Surrogate-model predictions

According to surrogate r²SCAN+rVV10, orthorhombic SrSn(010) deposited on monoclinic MgV<sub>2</sub>O<sub>6</sub>(001) (remark: this method failed a lab check: work of separation) has a W<sub>sep</sub> of 1.17 J/m². At the surrogate r²SCAN+rVV10 level, orthorhombic Ir<sub>3</sub>Si<sub>4</sub>(100) deposited on CuAu-I-type MnPt(110) shows a W<sub>sep</sub> of 3.45 J/m². At the surrogate r²SCAN+rVV10 level, fcc Cu(111) deposited on rhombohedral NaNO<sub>3</sub>(0001) (remark: this method failed a lab check: work of separation) shows a W<sub>sep</sub> of 0.37 J/m². According to surrogate r²SCAN+rVV10, cubic Cu<sub>3</sub>TaSe<sub>4</sub>(110) deposited on tetragonal Si<sub>3</sub>Ge(112) [diamond structure (110)] has a W<sub>sep</sub> of 1.03 J/m².